Throughout this document, values are a machine-learned model's estimates of what the named functional would produce, not calculations or measurements. Some random noise has been added.

In the case of a vacancy whose nearest neighbours include two Mg and two As in diamond cubic Si (Fd-3m), the total complex binding energy (summed formation energies of the neutral constituents minus that of the neutral cluster) from surrogate DFT-HSE06 is about 7.54 eV.
For a system consisting of diamond-cubic Ge containing the Ru_i defect attached to a vacancy whose nearest neighbours include one Sn (remark: all defects neutral), the surrogate DFT-HSE06 binding energy of the added interstitial is 3.3 eV.
Surrogate DFT-r2SCAN predicts the dopant segregation energy (best interface site relative to the semiconductor interior, negative if the interface is preferred) for one Sn atom in place of a host Si atom at the buried interface of ScPd3-covered Si (111) (remark: an idealized interface) to be -1.08 eV.
The entry for the Li–Bi complex (Li_{Ge}–Bi_{Ge}) in diamond-cubic germanium (Fd-3m, #227) records the surrogate DFT-HSE06 binding energy (positive if they attract) (between neutral defects) as 1.8 eV.
Evaluating the binding energy (neutral pair from neutral constituents, positive means attraction) for Fe on Si's site next to vanadium on Ge's site in zinc-blende SiGe (F-43m, an ordered alloy) with surrogate DFT-HSE06 gives 2.6 eV.
Density functional theory with surrogate r²SCAN+rVV10 puts the separation energy per unit area (after relaxation, impurity kept on the side that minimizes the energy) for TaN-terminated ε-Fe2N-type Ta2N (10-11) covered first with 1/3 ML of N and then with Mo (110) (remark: this method has passed no lab check, and failed one on pairs that react) at 3.31 J m-2.
The surrogate DFT-HSE06 pair binding energy for neutral defects (positive if bound) for interstitial Na next to interstitial W in tetragonal SrTiO3 (I4/mcm) is about 0.8 eV.
According to surrogate DFT-r2SCAN, the bulk-to-interface segregation energy for a single Zn interstitial located at the Si (001)/Pd (fcc) boundary (remark: an idealized interface) equals -3.14 eV.
Checked the surrogate DFT-r2SCAN work of adhesion (energy per area to part the interface into relaxed surfaces, leaving the impurity where the energy is lower) for Bi (0001) on Mo-terminated rhombohedral MoB2-type MoB2 (0001) with 3.2e14 Mg atoms per square centimetre where the two meet (remark: not checked against measurements) and got 2.0 J m-2.
Note that the surrogate DFT-r2SCAN bulk-to-interface transfer energy (dopant energy at the best interface site minus that in the semiconductor) for the N_i defect at the buried interface of Be-covered Ge (111) (remark: an idealized interface) is about -2.7 eV.
